Estimates, from a fitted model

For each compound: ML-estimated elastic stiffness constant C33 [GPa]; ML-estimated enthalpy of formation [eV atom⁻¹]
tetragonal Gd₂Al₄Ge₂Pd [I4/mmm] = 144 -0.75
KYbO₂ = 152 -3.01
Mg₀.₀₃₅Zr₀.₀₃₁₅Hf₀.₀₀₃₅Al₀.₉₃N = 335 -1.62
ordered Cs₁.₅Rb₀.₅MnBr₄ = 28.7 -1.78
La3NaBi2O8 = 130 -2.62
Al₀.₅Y₀.₅N = 225 -1.69
trigonal CdO₂ [P3̄m1] = 158 -0.84
Tl₃AsO₃ = 42.7 -1.00
SbSe₆Tl₉ = 44.1 -0.34
Mg₀.₀₂₈₇Ba₀.₀₀₀₃Hf₀.₀₂₉In₀.₉₄₂N = 224 -0.16
Sm₂CuF₈ = 136 -3.63
Rb5Ga2F21 = 35.0 -1.92
trigonal SnTe₂ [P3̄m1] = 37.8 -0.20
Be₂TiS₄ = 141 -1.28
HoFe₃H₁₂ = 138 -0.11
Ag₂Rh = 188 0.15